- Pd3Sc2Zn in No. 99: ML-DFT-r2SCAN interband imaginary permittivity ε″ at 0.5 eV 61
- EuFe2Ni5Ge3As in Cmcm: ML-DFT-r2SCAN interband imaginary permittivity ε″ at 0.5 eV 67